ML-r²SCAN gives hexagonal InV4C2S [No. 187] a magnetic moment of 0.001 μB/atom.
ML-r2SCAN+U gives rhombohedral CuCd3TlTaNpO10 [No. 160] a magnetic moment of 0.001 μB/atom.
ML-r2SCAN+rVV10 predicts that tetragonal H3O7TeAs [No. 82] has a magnetic moment of 0.000 μB/atom.
ML-r2SCAN+rVV10 predicts that orthorhombic BaGeN2 [No. 64] has a magnetic moment of 0.000 μB/atom.
ML-r²SCAN gives monoclinic Ca3Si3Mo3O17 [No. 15] a magnetic moment of 0.007 μB/atom.
ML-r2SCAN+rVV10 gives orthorhombic Al4As2Te3 [No. 44] a magnetic moment of 0.000 μB/atom.
ML-r²SCAN predicts that Fe8Ni4Bi3Sb36 [F-43m] has a magnetic moment of 0.000 μB/atom.
ML-r²SCAN gives tetragonal MgP2 [No. 92] a magnetic moment of 0.000 μB/atom.